Task: estimate the ML-r²SCAN+rVV10 result for Lu2Cs2Sb2Se (I4/mmm, no. 139).
Answer: small-sphere absorption in water over the 700–1350 nm range 2.58 μm²/μm³

Q: What does ML-DFT-r2SCAN give for RuZrLa (P4/nmm, no. 129)?
A: The spectral reflectance R(λ) at 650 nm is 51.7 %.

Task: estimate the ML-DFT-r2SCAN result for Sn4Ni4Ca3 (I-43m, no. 217).
Answer: interband part of Im ε(ω) at a photon energy of 0.5 eV 41.4

Q: What does ML-DFT-r2SCAN give for Cd22Zn11As8Se15N4 (Pc, no. 7)?
A: The atomisation energy per atom is 2.46 eV/atom.

Q: What does ML-DFT-r2SCAN give for Ru3Ni (P63/mmc, no. 194)?
A: The interband part of Im ε(ω) at a photon energy of 1.25 eV is 69.

Q: What does ML-DFT-HSE06 give for Sc3ZrO6 (R-3)?
A: The predicted fundamental gap including spin–orbit effects is 0.56 eV.

Task: estimate the ML-DFT-r2SCAN result for Al3AuMg (P21/m, no. 11).
Answer: minimum plasma frequency 4.88 eV

Task: estimate the ML-DFT-r2SCAN result for Ac3Ca2N3H4 (I4/mmm, no. 139).
Answer: mass density 6.58 g/cc

Task: estimate the ML-DFT-r2SCAN result for NiCo14Mn (Cmmm, no. 65).
Answer: degree of spin polarization of the current 62 %

Q: What does ML-r²SCAN and HSE06 give for YbBO3 (R-3c)?
A: The optical polarizability is 5.67 Å³ per formula unit.

Q: What does ML-DFT-r2SCAN give for Lu2Si3O3N4 (P-421m) (at 300 K)?
A: The isochoric heat capacity per unit volume is 2.37 MJ/(m³ K).

Task: estimate the ML-DFT-r2SCAN result for Pd5IrBi4Co5In (P4/mmm, no. 123).
Answer: average elastic wave velocity v_m 1.97 km s⁻¹

Q: What does ML-DFT-r2SCAN give for La4Rb5Si4O16F (I-4, no. 82)?
A: The birefringence is 0.013.

Task: estimate the ML-r²SCAN+U shifted to the HSE06 gap result for Ni2AsO4Cl (P21/m, no. 11).
Answer: direct absorption onset at α = 10 μm⁻¹ 5.22 eV

Task: estimate the ML-r²SCAN+rVV10 result for Sn2Ca2AsP (P4mm, no. 99).
Answer: cohesion energy calculated with SO coupling 3.80 eV/atom

Task: estimate the ML-DFT-r2SCAN result for Ga2Cu15Y2 (P4mm, no. 99).
Answer: interband part of Im ε(ω) at a photon energy of 0.75 eV 83